Estimates for ideal, clean interfaces

surrogate r²SCAN+rVV10 run on I4/mmm ZrAl3(001) on Pnma PtGe(001) finished: work of separation = 2.54 J/m²
surrogate r²SCAN+rVV10 run on film of Pm3̄m TmTl(100) on Fm3̄m CaF₂(110) (remark: this method failed a lab check: work of separation) finished: work of separation = 1.24 J/m²
surrogate r²SCAN+rVV10 run on film of I4₁/amd Sn(101) on I4̄2d AgInS₂(101) (remark: this method failed a lab check: work of separation) finished: work of separation = 0.73 J/m²
surrogate r²SCAN+rVV10 run on film of Pnma FeB(001) on I4/mcm BaTe₂(101) (remark: this method failed a lab check: work of separation) finished: work of separation = 1.46 J/m²
surrogate r²SCAN+rVV10 run on film of P2₁/m Nb₂Se₃(101̄) on F4̄3m NdPdBi(110) (remark: this method failed a lab check: work of separation) finished: work of separation = 1.02 J/m²
surrogate r²SCAN+rVV10 run on film of P6/mmm ScB₂(101̄1) on Cmcm ScGe(111) finished: work of separation = 2.64 J/m²
surrogate r²SCAN+rVV10 run on film of Pm3̄m TiRu(111) on P6̄m2 MoC(112̄0) finished: work of separation = 4.4 J/m²
surrogate r²SCAN+rVV10 run on film of P3̄1c Ti₆O(101̄0) on Im3̄m Ta(110) finished: work of separation = 4.23 J/m²
surrogate r²SCAN+rVV10 run on film of Pnnm FeAs₂(010) on P4₂/ncm AuBr(001) finished: work of separation = 0.21 J/m²
surrogate r²SCAN+rVV10 run on P4/mmm TiAlN2(001) [rock salt (100)] on Pnma BaH2(001) (remark: this method failed a lab check: work of separation) finished: work of separation = 0.99 J/m²
surrogate r²SCAN+rVV10 run on film of P6₃/mmc AlTi₄N₃(0001) on R3̄m NaLuS₂(0001) (remark: this method failed a lab check: work of separation) finished: work of separation = 0.74 J/m²
surrogate r²SCAN+rVV10 run on film of P6/mmm TaB₂(101̄1) on R3̄m NaInSe₂(101̄4) (remark: this method failed a lab check: work of separation) finished: work of separation = 0.9 J/m²